Neural-network predictions for known or invented materials (not simulated directly).

With ML-r2SCAN, we obtain for orthorhombic Sr₃Mg₄ in Immm, orthorhombic an estimated energy band gap of 0.00 eV. Calculations on V5Ge6Al in Immm with ML-r2SCAN yield an estimated energy band gap of 0.00 eV. With ML-r2SCAN, we obtain for MgAl3Ru3Pt in I4/mmm an estimated energy band gap of 0.00 eV. Calculations on orthorhombic Hf₂Ga₃Al in Cmmm, orthorhombic with ML-r2SCAN yield an estimated energy band gap of 0.00 eV. Calculations on orthorhombic K₂BeNiB₆O₁₂ in Cmc2₁, orthorhombic with ML-r2SCAN yield an estimated energy band gap of 2.66 eV. With ML-r2SCAN, we obtain for tetragonal Ti₂IrPtCu₂Si₂ in P4̄m2, tetragonal an estimated energy band gap of 0.00 eV. With ML-r2SCAN, we obtain for FeTa2N3 in R-3m an estimated energy band gap of 0.00 eV. Calculations on tetragonal Rh₂MoGe in P4/mmm, tetragonal with ML-r2SCAN yield an estimated energy band gap of 0.00 eV. Calculations on rhombohedral Ni₃CuSi₆ in R3̄m, rhombohedral with ML-r2SCAN yield an estimated energy band gap of 0.00 eV. With ML-r2SCAN, we obtain for LaCoPtB2 in I-4m2 an estimated energy band gap of 0.00 eV. With ML-r2SCAN+U, we obtain for rhombohedral CoHfF₆ in R3̄, rhombohedral an estimated energy band gap of 4.09 eV. With ML-r2SCAN, we obtain for orthorhombic La₂Pd₂Pt in Immm, orthorhombic an estimated energy band gap of 0.00 eV. With ML-r2SCAN, we obtain for La2NiRh3Si4 in P-4m2 an estimated energy band gap of 0.00 eV. Calculations on Sr6YbTa2RhO14 in C2/m with ML-r2SCAN yield an estimated energy band gap of 0.67 eV. Calculations on Ca2PdPt in Fm-3m with ML-r2SCAN yield an estimated energy band gap of 0.00 eV. Calculations on cubic Au₃HfTe₄ in P4̄3m, cubic with ML-r2SCAN+rVV10 yield an estimated energy band gap of 0.00 eV.